Read every value below as a machine-learned estimate of what the stated method would give, not as a calculation or measurement. Some random noise has been added.

When interstitial Fe next to interstitial Ru in diamond-cubic Ge (Fd-3m) is treated with estimated HSE, the binding energy (positive if they attract) (between neutral defects) is 1.4 eV.
Modelling Mo on Ge's site next to Sr on Ge's site in diamond-cubic Ge (Fd-3m) with estimated HSE, one finds that the binding energy (neutral pair from neutral constituents, > 0 is attractive) is about 1.58 eV.
In estimated HSE, the interstitial trapping energy associated with Ge (germanium) containing one O atom in an interstitial position attached to the vacancy-centred S3V cluster (remark: all defects neutral) is 1.4 eV.
The estimated HSE prediction for the neutral-interstitial binding energy of Si-I containing a single Li interstitial attached to the vacancy-centred GaV cluster is 1.11 eV.
The pairing energy for neutral defects (positive if bound) obtained with estimated HSE for Cd on Ge's site next to interstitial Na in diamond-cubic Ge (Fd-3m) is 1.25 eV.
Note that the estimated HSE complex binding energy (neutral pair from neutral constituents, energy cost of separating the pair) for the complex formed by interstitial N and a substitutional C impurity in Ge (germanium) is 1.4 eV.
In estimated HSE, the interstitial binding energy (relative to the existing neutral cluster and a distant neutral interstitial, positive if bound) associated with one Pd atom in an interstitial position added to a vacant site bordered by three Se in substitutional positions in Si is 1.58 eV.
The estimated HSE functional places the binding energy E_b for neutral pair from neutral constituents (energy released on pairing) for the (Mg_Si–F_Si) defect complex in Si at about 3.0 eV.
For reference, the estimated HSE E_b for neutral defects (positive = bound) for Pt on Ge's site next to interstitial Zr in diamond-cubic Ge (Fd-3m) is 1.99 eV.
[estimated HSE] The association energy (neutral defects, energy cost of separating the pair) for the H(Ge)–Fe(Si) complex in zinc-blende SiGe (alloy in an ordered configuration) is 1.89 eV.
In the case of the Sc_Ge–Al_Ge pair in zinc-blende SiGe (modeled as an ordered alloy), the pair binding energy (isolated defects minus complex) for neutral pair from neutral constituents from estimated HSE is 0.62 eV.
The predicted binding energy (positive if they attract) (between neutral defects) for a Sn–N defect pair (Sn_Ge–Nᵢ) in zinc-blende SiGe (alloy with ordered site occupancy), using estimated HSE, is 0.03 eV.
Result for the Nb-B pair (Nb_i–B_i) in diamond cubic Si, estimated HSE level, Eb (energy released on pairing) for neutral defects: 1.6 eV.
The entry for a nearest-neighbor Fe(i)–Pd(Ge) pair in diamond-cubic germanium (Fd-3m) records the estimated HSE Eb for neutral defects (energy cost of separating the pair) as about 1.7 eV.
Density functional theory with estimated HSE puts the interstitial binding energy (relative to the existing neutral cluster and a distant neutral interstitial, positive if bound) for the complex formed when an interstitial Cr atom joins the In2V complex in diamond-cubic Ge (Fd-3m) at 1.6 eV.
